Task: estimate the ML-r2SCAN+U result for a neutral oxygen vacancy (V_O) in Li₂Mn₅Pb₅O₁₆ (P1) (O-rich chemical potentials).
Answer: formation energy 1.80 eV

Task: estimate the ML-DFT (r2SCAN) result for a neutral scandium vacancy (V_Sc) in Sc₄C₅ (Pbam) (Sc-rich chemical potentials).
Answer: formation energy 4.39 eV

Q: What does ML-DFT (r2SCAN) give for a neutral scandium vacancy (V_Sc) in Sc₂CdO₄ (I4₁/a) (Sc-rich chemical potentials)?
A: The formation energy is 13.50 eV.

Q: What does ML-DFT (r2SCAN) give for a neutral nitrogen vacancy (V_N) in Fe₃GaN (Pm3̄m) (N-rich chemical potentials)?
A: The formation energy is 0.78 eV.